Estimated by a model fitted to DFT

| formula | theory | work of separation [J/m²] |
|---|---|---|
| RuGa2(001) [Fddd]/RbDyO2(10-11) [R-3m] interface | estimated r²SCAN+rVV10 | 0.58 |